Hf₄Mn₃Ru (P4/mmm, #123) was studied in ML-r2SCAN, where its bulk resistivity at room temperature equals 26.9 μΩ-cm. the InP₀.₃₇₅As₀.₆₂₅/Ga₀.₁₂₅In₀.₈₇₅As heterojunction, (110) orientation, at the in-plane lattice constant of InP was studied in ML-HSE06 + spin-orbit coupling (remark: this method failed a lab check), where its valence band offset (InAs₀.₆₂₅P₀.₃₇₅ relative to In₀.₈₇₅Ga₀.₁₂₅As) equals -0.17 eV. Within ML-r2SCAN, V₂Mo₂Zn₃ (R-3m, #166) is found to have a bulk resistivity at room temperature of 30.9 μΩ-cm. Within ML-r2SCAN, a (111)-oriented Ir₃Ge₄ surface (Pnma, #62) is found to have a specific surface energy of 1.38 J m⁻². The (201) surface of Ba2CoSi2O7 (P-421m) was studied in ML-r2SCAN, where its specific surface energy equals 0.92 J m⁻². Within ML-HSE06+D3, In(OH)₂I (Pmn2₁, #31) is found to have an estimated band gap of 2.41 eV. a-W₁₃Ge₉.₄Ga₇.₉O₆₉.₇ was studied in ML-r²SCAN+rVV10 (remark: a learned potential made the glass), where its ρ equals 4.79 g cm⁻³. Within ML-r2SCAN, Re₃Ga deposited on amorphous HfSiO₄ (remark: a learned potential made the glass) is found to have an unrelaxed W_ad of 0.68 J m⁻². Within ML-r²SCAN+rVV10, an Os(10-10) contact to 1L-SnS₂ is found to have a work per unit area to rigidly separate the interface of 6.84 J m⁻². a (011)-oriented Co₃Be₂B surface (Cmcm, #63) was studied in an ML model of the study of adsorption in HSE06+D4 (starting from r²SCAN's structures), where its E_ads of CO (HSE06+D4) equals -2.43 eV. Within ML-r2SCAN, TiRuPt2 (P4/mmm) is found to have a compression modulus of 272 GPa. Within ML-r²SCAN+rVV10, a Nb₂CS₂ contact to 1L-MoSe₂ is found to have a work per unit area to rigidly separate the interface of 0.37 J m⁻². a (010)-oriented BaSr₄Ni₁₁B₂O₁₉ surface (P2₁/c, #14) was studied in ML-r2SCAN, where its specific surface energy equals 1.17 J m⁻². C in Rh at 400 K was studied in ML-r2SCAN, where its segregation free energy at grain boundaries (ΔF_seg) equals -0.79 eV. a (11-20)-oriented Pd₂HfSn surface (P6₃/mmc, #194) was studied in ML-r2SCAN, where its WF equals 4.53 eV. Within ML-r²SCAN+rVV10, a PdTe₂ contact to 1L-WSSe (S side down) is found to have a work per unit area to rigidly separate the interface of 0.28 J m⁻². Within ML-r2SCAN, one rhodium and one tin atom with their lattice sites swapped in ZnRh₂SnO₆ (R3, #146) (charge: 0) is found to have a ΔE for site exchange of a nearby atom pair of 0.34 eV. ZnMgAl₄Se₈ (Cc, #9) (at 300 K) was studied in ML-r2SCAN, where its k_L (no isotope scattering) equals 5.8 W m-1 K-1. ScFeO₃ (R3m, #160) was studied in ML-PBEsol+U, where its low-frequency dielectric constant equals 20.7. Si0.51Ti0.25Ge0.16Zr0.08Ox glass was studied in ML-r2SCAN (remark: a learned potential made the glass), where its static relative permittivity equals 7.10. a (001)-oriented V₁₂PdGe₃ surface (Pmmm, #47) was studied in an ML model of the study of adsorption in HSE06+D4 (starting from r²SCAN+rVV10's structures), where its E_ads of CO (HSE06+D4) equals -3.29 eV. the Pb₀.₅Ba₀.₅TiO₃/SrHfO₃ heterojunction, (001) orientation, at the in-plane lattice constant of Ca₀.₅Pb₀.₅Zr₀.₅Hf₀.₅O₃ was studied in an ML model of a dielectric-dependent hybrid + spin-orbit coupling (remark: this method failed a lab check), where its conduction band offset (SrHfO₃ relative to Ba₀.₅Pb₀.₅TiO₃) equals 2.53 eV. Within ML-r²SCAN on a learned potential's paths, fluorine vacancy diffusion in F (Im-3m, #229) (path: the easiest) is found to have an activation barrier for hopping of 0.30 eV. Within ML-r2SCAN, Be₄InGaCuAuSe₈ (I-42m, #121) is found to have a hole effective mass m_h* of 0.93 m_e.